A fitted model's guesses

ML-r2SCAN+SOC gives C$_7$H$_6$O$_2$S [P2$_1$/m] a band gap E$_g$ including spin-orbit coupling (r2SCAN) of 3.09 eV.
ML-r2SCAN+rVV10 predicts that Fm$\bar{3}$m Al(100)/Fddd RuGa$_2$(010) has a closest atomic contact across the interface of 2.48 Å.
ML-r2SCAN+rVV10 gives Im$\bar{3}$m Nb(110)/Pnma MoGe$_2$(001) a work function of Nb minus that of MoGe$_2$ of 0.35 eV.
ML-DFT (r2SCAN) predicts that Au$_2$LaMg$_{15}$ScSn$_4$ [P4mm] has a 633 nm reflectance of 61.3 %.